Properties predicted by machine learning for possibly hypothetical materials (not calculations)

ML-r2SCAN gives TiV4Al5 (space group P4/mmm) a plasmonic quality factor −ε_1/ε_2 at 633 nm of 0.03. ML-r2SCAN gives hexagonal Ru2BSb (space group P63/mmc) a plasmonic quality factor −ε_1/ε_2 at 633 nm of 0.03.